Sr2Nb2NiO9 [Imma, no. 74], Li on the Sr site by ML-HSE06 hybrid DFT (remark: further charges may be stable) -> charge-state transition level (+1/0) referenced to the VBM 0.3 eV
MgIn2SnAs4 [I-42m, no. 121], Fe on the Sn site by ML-r²SCAN+rVV10 with HSE06 band edges (remark: further charges may be stable) -> charge-state transition level (+1/0) referenced to the VBM 0.1 eV